# Values estimated by a neural network for possibly hypothetical materials (not simulated directly)

We ran ML-r2SCAN+rVV10 on the N_O + O_N antisite pair in C10H8Cl2N2OPb (C2, #5) (charge: 0) and found that its total energy change on exchanging the positions of two nearby atoms is 1.42 eV.

We ran ML-r2SCAN meta-GGA on the (001) face of ordered In0.5Ga0.25Al0.25As (I-4, #82) and found that its surface formation energy is 0.87 J/m2.

When a Na interstitial in Na8Ce9SeN14 (I4_1md, #109) is calculated with ML-DD-RSH-CAM (remark: further charges may be stable), the transition level ε(+/0) measured from the VBM is 2.29 eV.

We ran ML-HSE06+SOC on the Ga0.1875In0.8125As/AlP0.4375As0.5625 interface, (001) orientation, at the in-plane lattice constant of Al0.1875Ga0.8125Sb (remark: this method failed a lab check) and found that its valence band offset ΔEv (positive if lower in the second layer) is 0.28 eV.

We ran ML-r2SCAN+rVV10 with HSE06 band edges on a film of Th3N4 (0001) [R-3m] on SbI3 (0001) [R-3] and found that its valence band offset ΔEv (positive if lower in the substrate) is 1.54 eV.

When non-crystalline Al–La–Si–O (28.1 at.% Al, 6.2 at.% La, 4.7 at.% Si and 60.9 at.% O) is calculated with ML-r2SCAN meta-GGA (remark: a learned potential made the glass), the ΔEf is -3.22 eV per atom.

When non-crystalline La2H3 (ρ = 1.885 g/cm³) is calculated with ML-r2SCAN+rVV10 (remark: a learned potential made the glass), the energy of formation is -0.88 eV per atom.

When a film of AlInN2 (100) [Pmc2_1] [wurtzite (11-20)] on CuInO2 (11-20) [R-3m] is calculated with ML-r2SCAN+rVV10 with HSE06 band edges, the valence band offset ΔEv (positive if lower in the substrate) is -0.27 eV.

We ran ML-r2SCAN+rVV10 with HSE06 band edges on a HoHg (100) [Pm-3m]/Ba3As2O8 (0001) [R-3m] stack (remark: this method failed a lab check; 4f levels left out) and found that its ΦBn is 0.41 eV.

We ran ML-r2SCAN+rVV10 on RbCu2SbBr6 (R-3) and found that its mh* is 11.8 m_e.

When O hopping between interstitial positions in Sr3Ge2O7 (P-1, #2) (ion charge: -2, path: the easiest) is calculated with ML-r2SCAN on a learned potential's paths, the activation energy for migration is 0.77 eV.

When ordered Ba0.5Ca0.5Te (P-3m1, #164) is calculated with ML-r2SCAN+rVV10, the mh* is 0.59 m_e.